Machine-learning estimates, not calculations

1. I41/amd Sn(110) on P6/mmm TaB2(10-12): ML-r2SCAN+rVV10 work of separation 2.5 J/m²
2. Bi2Te2S (0001) (R-3m) covered by YbHg (110) (Pm-3m): ML-r2SCAN+rVV10 (remark: this method failed a lab check: work of separation) work of separation 1.1 J/m²
3. Pm-3m LaMg(100) on I4/mmm La2BiO2(103): ML-r2SCAN+rVV10 work of separation 1.5 J/m²
4. P63/mmc Be(10-10) on Fm-3m BaTe(100): ML-r2SCAN+rVV10 (remark: this method failed a lab check: work of separation) work of separation 0.8 J/m²
5. praseodymium(III) oxide (110) (Ia-3) covered by platinum (110) (Fm-3m): ML-r2SCAN+rVV10 (remark: this method failed a lab check: work of separation) work of separation 2.3 J/m²
6. ZrPtGe (100) (Pnma) covered by LiPd (0001) (P-6m2): ML-r2SCAN+rVV10 work of separation 3.7 J/m²
7. P63/mmc Ti2GaC(0001) on Pm-3m Pd3Sn(111): ML-r2SCAN+rVV10 work of separation 4.2 J/m²
8. gold (100) (Fm-3m) covered by niobium nitride (10-12) (P-6m2): ML-r2SCAN+rVV10 work of separation 3.8 J/m²
9. gold (100) (Fm-3m) covered by lithium (100) (Im-3m): ML-r2SCAN+rVV10 work of separation 2.8 J/m²
10. I4/mcm Hf2Ge(101) on Im-3m V(111): ML-r2SCAN+rVV10 work of separation 4 J/m²
11. strontium chloride (111) (Fm-3m) covered by titanium monoxide (20-1) (C2/m): ML-r2SCAN+rVV10 (remark: this method failed a lab check: work of separation) work of separation 0.4 J/m²
12. tantalum arsenide (001) (I41md) covered by terbium monotelluride (100) (Fm-3m): ML-r2SCAN+rVV10 work of separation 1.8 J/m²